{"formula": "Cs(110) [Im-3m]/Be(0001) [P63/mmc] junction", "xc": "ML-r²SCAN+rVV10", "shortest distance across the interface [Å]": 3.3}
{"formula": "Pnma YAlO3(110) on P42/mnm MgSb2O6(001)", "xc": "ML-r²SCAN+rVV10", "shortest distance across the interface [Å]": 1.9}
{"formula": "P-3m1 MgI2(0001) on P-3m1 SiTe2(10-10)", "xc": "ML-r²SCAN+rVV10", "shortest distance across the interface [Å]": 3.8}
{"formula": "Im-3m Li(100) on Fddd Sc2Se3(111)", "xc": "ML-r²SCAN+rVV10", "shortest distance across the interface [Å]": 2.5}
{"formula": "ZrO2(11-1) [P21/c]/PbI2(0001) [P63mc] [4H polytype] junction", "xc": "ML-r²SCAN+rVV10", "shortest distance across the interface [Å]": 3.2}
{"formula": "TiGa3(001) [I4/mmm]/HfO2(010) [Pbca] junction", "xc": "ML-r²SCAN+rVV10", "shortest distance across the interface [Å]": 1.9}
{"formula": "Rb2S5(001) [P212121]/CuInO2(11-20) [R-3m] junction", "xc": "ML-r²SCAN+rVV10", "shortest distance across the interface [Å]": 2.5}
{"formula": "TiAl(101) [P4/mmm]/Tl2O(0001) [R-3m] junction", "xc": "ML-r²SCAN+rVV10", "shortest distance across the interface [Å]": 2.8}
{"formula": "PrScO3(101) [Pnma]/BaTiO3(100) [Amm2] junction", "xc": "ML-r²SCAN+rVV10", "shortest distance across the interface [Å]": 1.9}
{"formula": "Os(0001) [P63/mmc]/ZrO2(11-1) [P21/c] junction", "xc": "ML-r²SCAN+rVV10", "shortest distance across the interface [Å]": 2.0}
{"formula": "As2Te3(001) [C2/m]/MgMoO4(110) [C2/m] junction", "xc": "ML-r²SCAN+rVV10", "shortest distance across the interface [Å]": 2.8}
{"formula": "ZnF2(110) [P42/mnm]/PtS(100) [P42/mmc] junction", "xc": "ML-r²SCAN+rVV10", "shortest distance across the interface [Å]": 2.2}